# Approximate values from a learned model for real and hypothetical materials (not calculations)

We ran ML-r2SCAN+rVV10 on Cs2Ca3I8 (C2/m) and found that its effective mass of a hole (m*_h) is 4.9 m_0.
When LuCuSe2 (P1) is calculated with ML-r2SCAN, the bulk modulus B_0 is 65 GPa.
When Pd in Al at 400 K is calculated with ML-r2SCAN, the GB segregation free energy is -0.40 eV.
We ran ML-r2SCAN on Hf4Mg6Ge8Rh2Au9 (Ibam) and found that its estimated bandgap is 0.00 eV.
When P-6m2 MoP(10-10) on P-1 HfZrO4(101) [baddeleyite (-101)], fit 3 is calculated with ML-r2SCAN+rVV10 with HSE06 band edges (remark: this method failed a lab check), the E_c − E_F at the interface is 1.98 eV.
When a (120)-oriented surface of Ti2CuZnSi2 (Pmn2_1) is calculated with ML-RPBE, the CH3 adsorption energy using the revised PBE functional of Hammer, Hansen and Nørskov is 0.40 eV.
We ran ML-r2SCAN+rVV10 on MgRh3B (Pm-3m) and found that its enthalpy of formation is -0.43 eV atom⁻¹.
When glassy Zr0.75Ta0.25O2.125 is calculated with ML-r2SCAN+rVV10 (remark: a learned potential made the glass), the Young's modulus (Y) is 129 GPa.